{"compound": "cerium magnesium nitride (Ce4MgN5)", "space_group": "I4/mmm", "method": "ML-r²SCAN", "states at Fermi level [per eV per atom]": 0.80}
{"compound": "zirconium nickel arsenide (Zr3Ni4As4)", "space_group": "Pm", "method": "ML-r²SCAN", "largest spin moment within a sphere [μB]": 0.32}